Estimates, from a fitted model

Columns: ML-estimated band gap [eV]; ML-estimated highest Γ-point phonon frequency [THz]
Ba₃Nd₄Lu₄Au₂O₁₈ | 2.73 21
YTa2PO5 | 1.35 25
Na3WBr0.7Cl0.3O4 | 4.82 28
BiTiO₃ | 2.53 21
Nd11SeBr3O18 | 4.27 20
Lu₃Gd₁₂.₉₆Y₀.₀₄O₂₄ | 5.49 18
La₂NiSiO₆ | 3.66 25
Mn₀.₉Co₀.₁S | 2.42 9.7
SnMo₂S₆ | 1.29 13
Cu₂CdGeS₁.₁₅Se₂.₈₅ | 1.52 10
Na1.98K0.02S | 2.46 6.5
K₂Mn₃O₄ | 2.86 16
Ag₂FeSnSe₄ | 1.02 7.1
Fe₀.₀₃P₁.₉₇O₃ | 3.42 37
Sr2Ni0.56Zn0.44TeO6 | 3.80 23
Sr3Cu2Se7 | 0.91 6.9
Eu₄Ti₃S₁₂ | 1.02 12
CaAgBS3 | 2.89 25
FeIn₂Se₀.₂₅S₃.₇₅ | 1.37 11
Cs₁.₉₇K₀.₀₃AgBiBr₆ (Fm3̄m, #225) | 2.13 5.4
Li₅Te₂Cl | 3.45 11
Ca₃Al₂P₄ (C2/c, #15) | 1.99 13
antimony(V) fluoride (SbF₅) | 6.38 22
NiBr₁.₂₄Cl₀.₇₆ | 2.87 9.9